About these data: all values are estimated by a machine-learned model of the named method and are neither calculated nor measured. Some random noise has been added.

ML-predicted r2SCAN+rVV10 puts the relaxed adhesion energy (work per area to split the interface, minimized over which surface keeps the impurity) for TiAl(101) in contact with olivine-type BeAl2O4(101) across an interface containing a sheet density of 6.2e14 C atoms per cm² (remark: this method failed a lab check: a work of adhesion's change between two substrates) at about 1.9 J/m2.
Within the ML-predicted HSE06 approximation, the pair binding strength (energy by which the neutral pair lies below its separate neutral constituents) for the Au-on-Zn substitution and substitutional Hf on the In site side by side in crystalline InGaZnO4, with Ga and Zn ordered in rows takes the value 1.73 eV.
The pair binding energy (energy of the isolated neutral defects minus that of the neutral pair) for a single Pd interstitial paired with the Se_N substitutional defect at nearest-neighbour distance in BN (P63/mmc), according to ML-predicted HSE06, is 1.2 eV.
The entry for the TiAl(101)/HfO2(111) (baddeleyite structure) stack with O at 6.2 atoms per nm² between the layers (remark: not checked against measurements) records the ML-predicted r2SCAN relaxed separation work (lower of the values for leaving the impurity on the film or on the substrate) as 1.2 J/m2.
For an interstitial W atom in the interfacial region of ScIr (relaxed from COD 1537629)/Si(110) (remark: an idealized interface), the ML-predicted r2SCAN segregation energy (final minus initial energy as the dopant leaves the semiconductor interior for the best interface site) is -2.0 eV.
The ML-predicted HSE06 result for the binding energy (energy released when two neutral defects form a neutral pair) of Se occupying one O site in the first coordination shell of interstitial S in hexagonal La2O3 is 0.1 eV.
If you need the solute segregation energy (energy with the dopant at its preferred interface site less that with it in the semiconductor) for interstitial F sitting between the ScB12 (relaxed from COD 1511397) film and the Si(001) surface (remark: an idealized interface), ML-predicted r2SCAN gives about -1.8 eV.
The relaxed separation energy per unit area obtained with ML-predicted r2SCAN for an overlayer of Pb(001) on MnP-type NiSi(011) with a sheet density of 3.0e14 N atoms per cm² at the buried interface (remark: not checked against measurements) is about 1.1 J/m2.
The ML-predicted r2SCAN number for the best-site segregation energy (interface minus semiconductor interior) of an extra C atom between lattice sites at the interface of Hf (hcp) on SiGe(001) (remark: an idealized interface) is -2.9 eV.
Checked the ML-predicted r2SCAN segregation energy (negative when the best interface site is more stable than a site inside the semiconductor) for Zn on a host lattice site at an interface site in the Ti3Ga/Si(111) stack (remark: an idealized interface) and got about -1.8 eV.
ML-predicted r2SCAN | substitutional S on the Si site at the boundary between SiGe(001) and a film of amorphous La0.9Ga0.1O1.5 (remark: an idealized interface; a learned potential made the glass) | segregation energy (dopant energy at the best interface site minus that inside the semiconductor) | -1.9 eV
